These calculated values have been blurred a little, so none is exact.

At the approximate HSE06 level, the E_bind (positive means attraction) for neutral defects for the beryllium-oxygen pair (BeSi–OC) in 4H-silicon carbide (P6_3mc) is 6.92 eV.
Density functional theory with approximate r2SCAN+rVV10 with HSE06 band edges puts the barrier height for holes going from MoTe2 to BiTeBr for a bismuth tellurobromide/molybdenum ditelluride heterobilayer (remark: unreliable, as it has next to no gap; this method failed a lab check: barrier for holes) at 1.33 eV.
In the approximate r2SCAN+rVV10 with HSE06 band edges description of a germanium selenide/mercuric iodide heterobilayer (remark: this method failed a lab check: barrier for holes), the barrier height for holes going from HgI2 to GeSe is -2.02 eV.
Method: approximate HSE06; property: E_bind (positive means attraction) for neutral defects; structure: Ga on Ge's site next to a vacancy of O in rutile GeO2 (P42/mnm); value: 3.0 eV.
Here the charge-state transition level (+1/0) referenced to the VBM for the silicon-vacancy pair (SiGa–VGa) in GaP (gallium phosphide) (remark: Si_Ga–v_Ga can rearrange into a lower defect) is given by approximate r²SCAN as -0.4 eV.
Method: approximate r²SCAN; property: dopant segregation energy (interface minus Ge bulk); structure: a substitutional In impurity (Ge or Si site) at the Ge-on-Si(111) interface (1.95 × 10¹⁴ atoms per square centimeter); value: about 0.0 eV.
The short answer is that the approximate HSE06 metastable charge-state transition level (+7/+6) under the CBM for the sulfur-hydrogen pair (S_O–H_i) in monoclinic hafnium oxide (P2_1/c) (remark: S_O–H_i(+7) is lower with its parts further apart; S_O–H_i(+7) may not be converged; a level of S_O–H_i may be missing) is about 3.76 eV.
For I41/a BaWO4(001) on Fddd RuAl2(001), the approximate r2SCAN+rVV10 with HSE06 band edges barrier height for electrons going from RuAl2 to BaWO4 is about 0.55 eV.
